| compound | symmetry | system | theory | remark | result |
|---|---|---|---|---|---|
| amorphous 50.4Al2O3–24.1SrO–25.6SiO2 (mol%) | - | - | an ML model of a learned potential | - | density 3.06 g/cm³ |
| orthorhombic Zn3Ga4FeSe8 | No. 36 | (1 1 0) facet | ML-r²SCAN+rVV10 | - | ionization potential 5.07 eV |
| tetragonal TiBTe2Mo2Ru2 | No. 129 | - | ML-r²SCAN, quasi-harmonic to first order | - | mean linear thermal expansion at 300 K by r2SCAN 9.7 10⁻⁶/K |
| two-layer PVS4 | - | - | ML-r²SCAN+rVV10 | this method failed a lab check | work of separation 0.245 J/m² |
| LaAl0.75Lu0.25O3/Ba0.5Sr0.5TiO3 on SrTiO3(001) | - | - | an ML model of a dielectric-dependent hybrid+SOC | this method failed a lab check | electron barrier from the first layer into the second -2.74 eV |
| Ga24IrIn7N32 | P1 | - | ML-r²SCAN | - | electronic permittivity by r2SCAN 6.83 |
| amorphous Si34Zr29Y23Lu14 oxide | - | - | ML-r²SCAN | a learned potential made the glass | static dielectric constant 13.5 |
| Li8P2Se | Immm | (110) surface | ML-r²SCAN+rVV10 | - | ionization potential 3.16 eV |
| monoclinic La6Pt5 | No. 12 | diffusion of interstitial platinum, path: the easiest | ML-r²SCAN on a learned potential's paths | - | migration barrier 0.82 eV |
| rhombohedral Ba16TaSb11RuAu2 | No. 160 | - | ML-r²SCAN | - | mean lattice thermal conductivity with one isotope of each element at 300 K by the Boltzmann equation in r2SCAN 0.61 W/(m K) |
| orthorhombic Ag2SiSe3 | No. 19 | V_Ag migration, ion charge: 1, path: the easiest | ML-r²SCAN on a learned potential's paths | - | migration barrier 0.20 eV |
| K2Cd3Br8 | C2/m | - | ML-r²SCAN+rVV10 | - | energy of formation -1.33 eV per atom |
| orthorhombic MnTiO4 | No. 65 | - | ML-r²SCAN+U, with PBEsol+U's ε∞ | - | static permittivity 67 |
| TiTaN2 | P4/mmm | (110) surface | ML-RPBE | - | adsorption energy of H by RPBE -0.32 eV |
| Ta (110)/Mo2C (111) interface | - | - | ML-r²SCAN+rVV10 | this method failed a lab check | work of separation 4.55 J/m² |
| C10H10O2S2 | P21 | - | ML-r²SCAN | without LO-TO splitting | top optical phonon 3213 cm⁻¹ |